compound  space group  system  theory  heat of solution from its element [eV]
Bi  R-3m  dilute Si dopant  ML-r2SCAN+rVV10  1.23
bcc Nb  -  dilute Ti dopant  ML-r²SCAN  0.20
C  P6_3/mmc  dilute substitutional N  ML-r2SCAN+rVV10  1.02
fcc Au  -  dilute Te dopant  ML-r²SCAN  0.92